Estimates for ideal, clean interfaces

According to ML-r2SCAN+rVV10, a Ni3Si(100)/MoGe2(100) junction has a work of separation W_sep of 4.08 J/m2.
At the ML-r2SCAN+rVV10 level, Im-3m W(110) on R-3m Y2C(10-14) shows a work of separation W_sep of 2.93 J/m2.
According to ML-r2SCAN+rVV10, Im-3m W(111) on Fm-3m ZrB12(100) has a work of separation W_sep of 5.04 J/m2.
According to ML-r2SCAN+rVV10, P63/mmc MnBi(10-10) on P63/mmc Ru(0001) has a work of separation W_sep of 2.62 J/m2.
At the ML-r2SCAN+rVV10 level, a hexagonal GaN(11-20)/CeO2(111) junction shows a work of separation W_sep of 1 J/m2.
At the ML-r2SCAN+rVV10 level, Fd-3m Si(111) on P-3m1 Mg3Sb2(0001) shows a work of separation W_sep of 1.52 J/m2.
At the ML-r2SCAN+rVV10 level, Fm-3m Ir(111) on P63/mmc Ru(10-11) shows a work of separation W_sep of 6.1 J/m2.
According to ML-r2SCAN+rVV10, Ba(110)/Ta2O5(100) (remark: this method failed a lab check: a work of adhesion's change between two substrates) has a work of separation W_sep of 1.27 J/m2.
At the ML-r2SCAN+rVV10 level, a V6Si5(110)/Ru(0001) junction shows a work of separation W_sep of 5.14 J/m2.
According to ML-r2SCAN+rVV10, P6222 TaGe2(0001) on Fm-3m ZrN(100) has a work of separation W_sep of 2.22 J/m2.
According to ML-r2SCAN+rVV10, a Pd2Ge(11-21)/LaFeO3(110) junction (remark: this method failed a lab check: work of separation) has a work of separation W_sep of 1.33 J/m2.
At the ML-r2SCAN+rVV10 level, a SrCaGe(001)/LaOF(101) junction shows a work of separation W_sep of 0.72 J/m2.
According to ML-r2SCAN+rVV10, a Co2Si(101)/TiAl(101) junction has a work of separation W_sep of 4.51 J/m2.
At the ML-r2SCAN+rVV10 level, a Sr2TiO4(001)/BaWO4(112) junction shows a work of separation W_sep of 0.79 J/m2.
At the ML-r2SCAN+rVV10 level, a PtS2(0001)/GaSb(110) junction shows a work of separation W_sep of 0.26 J/m2.
At the ML-r2SCAN+rVV10 level, a LaNi2(100)/monoclinic HfZrO4(001) [ferroelectric hafnia (100)] junction (remark: this method failed a lab check: work of separation) shows a work of separation W_sep of 2.13 J/m2.